# Values estimated by a neural network for known or invented materials

Calculations on PtPd3As2 (Ibam) with ML-DFT-r2SCAN yield an imaginary dielectric function ε$_2$ (interband only) at 2 eV of 18.